Estimates, from a fitted model

ML-estimated room-temperature thermal conductivity [W/(m K)]
AgNb$_{0.7}$Ta$_{0.3}$O$_{3}$: 1.46
As$_{2}$Cd$_{2.98}$In$_{0.02}$: 1.56
Hf$_{3}$Co$_{3}$Sb$_{4}$: 4.66
Mn$_{3}$Ti$_{6}$Si$_{2}$: 7.0
Rb$_{2}$AgBr$_{3}$ (Pnma): 0.450
BaP$_{2}$PdO$_{7}$ (Imma): 3.04
yttrium(III) selenide: 2.59
BeAl$_{1.97}$Cr$_{0.03}$O$_{4}$: 26.8